# Output of a DFT surrogate for possibly hypothetical materials

* AuGa2/ZnS (001) Schottky contact: ML-r²SCAN interface energy 0.66 J/m²
* SrZn(MoO4)2 in R-3, no. 148: ML-r²SCAN (remark: without LO-TO splitting) highest zone-center phonon frequency 937 cm-1
* NbAg gate electrode on HfSiO4: ML-r²SCAN (remark: a learned potential made the glass; this method failed a lab check) effective work function 4.07 eV
* monoclinic As2Te3 (100)/hexagonal NbSe2 (0001) stack: ML-r2SCAN+rVV10 (remark: this method failed a lab check) work of separation 0.30 J/m²
* MgSbCuSe3 in P2_1/m, no. 11: ML-r2SCAN+rVV10 shear modulus 21.8 GPa
* (Tc,Sc)Ox-inserted amorphous SiO2/HfO2 (inserted cations: 75% Tc, 25% Sc): ML-r²SCAN (remark: a learned potential made the glass; this method failed a lab check; the HfO2 is largely crystalline) threshold shift -0.186 V
* Lu2MoO6(100) surface in P2/c, no. 13: ML-GGA-PBEsol surface energy 1.13 J/m2
* Ni2Pd3Cu in Pmmm: ML-r²SCAN bulk modulus 181 GPa